Machine-learning estimates, not calculations

At the surrogate r2SCAN+rVV10 level, Fm-3m Th(111) on P42/mnm IrO2(100) shows an ideal work of separation of 5.59 J/m².
According to surrogate r2SCAN+rVV10, Fd-3m LaRu2(111) on P63/mmc Ta3AlC2(0001) has an ideal work of separation of 3.36 J/m².